Output of a DFT surrogate for known or invented materials:

Calculations on Sc8Ti3Al3GaCu4Ir (P4/mmm) with ML-r²SCAN yield a spectral extent of optical hyperbolicity of 0.000 eV.

Calculations on Bi$_{6}$Rh$_{2}$Ni (P2$_{1}$/c) with ML-r²SCAN yield a spectral extent of optical hyperbolicity of 0.000 eV.

Calculations on Sn$_{4}$Ti$_{6}$La$_{4}$S$_{3}$ (P6$_{3}$/mmc) with ML-r²SCAN+rVV10 yield a spectral extent of optical hyperbolicity of 0.000 eV.

With ML-r²SCAN, we obtain for In$_{4}$Au$_{3}$La (P4/mmm) a spectral extent of optical hyperbolicity of 0.000 eV.

Calculations on Ac$_{3}$CAl (Cmcm) with ML-r²SCAN yield a spectral extent of optical hyperbolicity of 0.000 eV.

Calculations on Zn$_{8}$Au$_{2}$Mn (Immm) with ML-r²SCAN yield a spectral extent of optical hyperbolicity of 0.000 eV.

With ML-r²SCAN, we obtain for CaGa$_{4}$SiAg$_{20}$ (Fmmm) a spectral extent of optical hyperbolicity of 0.000 eV.

Calculations on Ga$_{7}$Au$_{2}$Ag$_{2}$ (C2/m) with ML-r²SCAN yield a spectral extent of optical hyperbolicity of 0.000 eV.

With ML-r²SCAN, we obtain for GaHfCo$_{2}$Fe$_{2}$Ti$_{2}$ (P$\bar{4}$m2) a spectral extent of optical hyperbolicity of 0.000 eV.

With ML-r²SCAN, we obtain for Ga$_{10}$Zn$_{12}$Al$_{2}$Mg$_{2}$Y$_{3}$ (Cmcm) a spectral extent of optical hyperbolicity of 0.000 eV.

With ML-r²SCAN, we obtain for SnAgP (P$\bar{6}$m2) a spectral extent of optical hyperbolicity of 0.000 eV.

Calculations on RuNb$_{3}$ (Cmcm) with ML-r²SCAN yield a spectral extent of optical hyperbolicity of 0.000 eV.

Calculations on La$_{15}$Cu$_{2}$SbRh$_{5}$Au$_{2}$ (Pca2$_{1}$) with ML-r²SCAN yield a spectral extent of optical hyperbolicity of 0.000 eV.

Calculations on Ru$_{4}$Nb$_{5}$B (Cmcm) with ML-r²SCAN yield a spectral extent of optical hyperbolicity of 0.000 eV.

Calculations on Zn$_{3}$WZr$_{2}$ (R$\bar{3}$m) with ML-r²SCAN yield a spectral extent of optical hyperbolicity of 0.000 eV.

Calculations on Sn$_{3}$Zn$_{4}$Sr$_{2}$Sb (P$\bar{4}$m2) with ML-r²SCAN yield a spectral extent of optical hyperbolicity of 0.642 eV.